Estimates for ideal, clean interfaces

ML-r²SCAN+rVV10 predicts that P63/mmc Ta2AlC(0001) on Fm-3m VH2(110) has an interface separation energy of 4.09 J/m².

ML-r²SCAN+rVV10 gives orthorhombic barium metaplumbate (110) on trigonal hafnium disulfide (0001) an interface separation energy of 0.23 J/m².

ML-r²SCAN+rVV10 predicts that CsCl-type NdZn(100) on α-W(100) has an interface separation energy of 3.98 J/m².

ML-r²SCAN+rVV10 gives tetragonal tin(100) on B1 sodium iodide (100) (remark: this method failed a lab check: work of separation) an interface separation energy of 0.26 J/m².

ML-r²SCAN+rVV10 gives Pm-3m RuAl(110) on I4/mcm CuAl2(211) an interface separation energy of 4.12 J/m².

ML-r²SCAN+rVV10 predicts that MAX-phase Zr₂InN(101̄0) on face-centered cubic nickel(111) has an interface separation energy of 2.45 J/m².

ML-r²SCAN+rVV10 predicts that orthorhombic divanadium carbide (110) on cubic PdCu₃(110) has an interface separation energy of 4.67 J/m².

ML-r²SCAN+rVV10 gives tetragonal Zr₃Te(100) on orthorhombic zinc monoantimonide (100) (remark: this method failed a lab check: work of separation) an interface separation energy of 2.07 J/m².

ML-r²SCAN+rVV10 predicts that cubic yttrium hexaboride (111) on tetragonal copper gallium diselenide (103) (remark: this method failed a lab check: work of separation) has an interface separation energy of 0.94 J/m².

ML-r²SCAN+rVV10 predicts that tetragonal titanium hydride (101) on rhombohedral Ti₈C₅(011̄2) has an interface separation energy of 2.52 J/m².

ML-r²SCAN+rVV10 predicts that hexagonal niobium nitride (101̄1) on monoclinic hafnium triselenide (101̄) (remark: this method failed a lab check: work of separation) has an interface separation energy of 2.92 J/m².

ML-r²SCAN+rVV10 gives titanium disilicide (010) [Fddd] on C40 niobium digermanide (101̄1) an interface separation energy of 2.61 J/m².